# Approximate values from a learned model for real and hypothetical materials

ML-DFT (r2SCAN) gives Y4InC2S (P-6m2) an estimated band gap of 0.0 eV.
ML-DFT (r2SCAN) gives Tb₃Fe₂Sb₃ (C2) (remark: 4f levels left out) an estimated band gap of 0.0 eV.
ML-r²SCAN+rVV10 predicts that Tb(AsO3)3 (P21/c) (remark: 4f levels left out) has an estimated band gap of 4.0 eV.
ML-r²SCAN+rVV10 predicts that In₄GaB₃Te₈I₄Br₄ (P3m1) has an estimated band gap of 1.1 eV.
ML-DFT (r2SCAN) gives CaAu₂In (R-3m) an estimated band gap of 0.0 eV.
ML-DFT (r2SCAN) gives SrMg2Au2 (P4/mmm) an estimated band gap of 0.0 eV.
ML-DFT (r2SCAN) gives YbCu2 (P63/mmc) an estimated band gap of 0.0 eV.
ML-r²SCAN+rVV10 predicts that KRb₇Mo₇F₅₀ (R3) has an estimated band gap of 3.3 eV.